Surrogate-model predictions

compound & symmetry & case & method & binding energy (positive if they attract) (C_O(-2) + W_Hf(-1) → C_O–W_Hf(-3)) [eV] \\
\hline
monoclinic hafnium dioxide & P2$_{1}$/c & carbon dopant on an oxygen site next to a tungsten dopant on a hafnium site & estimated HSE06 & -0.04 \\